Machine-learning estimates, not calculations

ML-predicted HSE06 gives Ca in place of one Ga atom paired with a Ga vacancy in ZB GaAs a defect-pair binding energy for Ca_Ga(-1) + v_Ga(-1) → Ca_Ga–v_Ga(-2) of 0.31 eV. ML-predicted r²SCAN predicts that vanadium migration by the interstitial mechanism in ZnO (P63mc) (wurtzite, charge +5) has a migration barrier of 1.46 eV. ML-predicted r2SCAN gives S migration by the vacancy mechanism in ZrSiO4 (I41/amd) (zircon-type, on O's site, paired with a vacancy of O, charge 0) a migration barrier of 3.97 eV. surrogate r2SCAN gives interstitially diffusing Zr in charge state +4 in zinc-blende ZnSe a diffusion barrier of 1.65 eV. surrogate HSE06 gives substitutional La on the Zr sublattice paired with a Na atom occupying a Zr site in monoclinic ZrO2 a binding energy for E_F pinned at the host's own trapped hole's level of 0.5 eV. ML-predicted HSE06 predicts that the Li_i-O_i complex in BN (F-43m) (remark: shallow levels aren't counted) has an energy of the +1/-1 transition above the valence band top of 3.45 eV. surrogate HSE06 predicts that the Sb_Ti-Be_i pair in tetragonal SrTiO3 has a binding energy of the pair in charge state +2 of -0.09 eV. estimated HSE06 predicts that P on Hf's site next to interstitial Li in baddeleyite-type HfO2 has a binding energy (positive if they attract) (P_Hf(-3) + Li_i(+1) → P_Hf–Li_i(-2)) of 1.93 eV. surrogate r2SCAN predicts that Se hopping via vacancies in Ir (Fm-3m) (fcc, on Ir's site, paired with a vacancy of Ir) has a migration barrier of 2.06 eV. surrogate HSE06 gives a nearest-neighbor pair of Li substituting for Si and Ga replacing a Si atom in α-quartz SiO2 (P3221) (remark: shallow levels aren't counted) a position of the -3/-4 level above the VBM of 5.36 eV. estimated r2SCAN gives mobile interstitial Ta in charge state +5 in orthorhombic YF3 a migration barrier of 2.56 eV. ML-HSE06 predicts that a nearest-neighbor pair of W substituting for Mo and P in place of one Mo atom in molybdenite (MoS2) (P63/mmc) (remark: shallow levels aren't counted) has a location of ε(0/-1) above the valence band edge of 0.28 eV. ML-hybrid DFT (HSE06) predicts that As on N's site next to interstitial vanadium (V, which isn't a vacancy) in wurtzite GaN (P63mc) (remark: shallow levels aren't counted) has a triple donor level (2+/3+) above E_v of 1.32 eV. ML-HSE06 predicts that W at an Al site beside Na on the Al site in α-Al2O3 has a binding energy (positive if they attract) (between neutral defects) of 7.94 eV. ML-predicted r2SCAN predicts that Nb_Cd with a neighbouring V_Cd [+1] in CdTe (F-43m) (zinc-blende) has a rate-limiting migration barrier of 1.5 eV. ML-r2SCAN gives Ti on the Si site paired with a Si vacancy in the 0 charge state in SiC (P63mc) (4H) a migration barrier of 5.56 eV.